formula & theory & remark & formation energy [eV/atom] \\
\hline
amorphous Zn68In25Ga7 oxide & ML-r2SCAN+rVV10 & a learned potential made the glass & -1.64 \\
non-crystalline 72SiO$_{2}$-23BaO-5ZrO$_{2}$ (mol%) & ML-r2SCAN+rVV10 & a learned potential made the glass & -3.12 \\
non-crystalline Al$_{0.54}$Sn$_{0.46}$O$_{0.487}$N$_{0.829}$ & ML-r2SCAN+rVV10 & a learned potential made the glass & -1.40 \\
amorphous Si77Co23 oxynitride with 94% N & ML-r2SCAN+rVV10 & a learned potential made the glass & -1.05 \\
amorphous Si39Nb34Zr27 oxide & ML-r2SCAN+rVV10 & a learned potential made the glass & -3.07 \\
non-crystalline C$_{51}$Ge$_{41}$B$_{8}$ (2.118 g/cc) & ML-r2SCAN+rVV10 & a learned potential made the glass & 0.52 \\
amorphous Al19Se47Te34 & ML-r2SCAN+rVV10 & a learned potential made the glass & -0.30 \\
non-crystalline 53.1GeO$_{2}$-23.5Na$_{2}$O-23.5HfO$_{2}$ (mol%) & ML-r2SCAN+rVV10 & a learned potential made the glass & -2.32 \\
amorphous Al24Zn11Si5Te60 & ML-r2SCAN+rVV10 & a learned potential made the glass & -0.31 \\
non-crystalline Ge$_{28}$As$_{4}$Se$_{68}$ & ML-r2SCAN+rVV10 & a learned potential made the glass & -0.17 \\
amorphous Ge58Ga8Se34 & ML-r2SCAN+rVV10 & a learned potential made the glass & -0.08 \\
non-crystalline Si$_{16}$Sb$_{15}$Te$_{69}$ & ML-r2SCAN+rVV10 & a learned potential made the glass & 0.03 \\
non-crystalline Se$_{40}$Ge$_{25}$Sn$_{14}$S$_{21}$ & ML-r2SCAN+rVV10 & a learned potential made the glass & -0.26 \\
non-crystalline Al$_{0.62}$Si$_{0.2}$Hf$_{0.11}$Zr$_{0.07}$O$_{0.676}$N$_{0.676}$ & ML-r2SCAN+rVV10 & a learned potential made the glass & -2.25 \\
non-crystalline 61.3In$_{2}$O$_{3}$-24.2ZnO-14.5HfO$_{2}$ (mol%) & ML-r2SCAN+rVV10 & a learned potential made the glass & -1.96 \\
non-crystalline 96.9GeO$_{2}$-3.1Na$_{2}$O (mol%) & ML-r2SCAN+rVV10 & a learned potential made the glass & -1.73 \\